Rough figures, taken from calculations and perturbed at random

1. monoclinic HfO2, La on Hf's site next to Mg on Hf's site: approximate HSE06 binding energy (positive if they attract) (La_Hf(-1) + Mg_Hf(-2) → La_Hf–Mg_Hf(-3)) 0.07 eV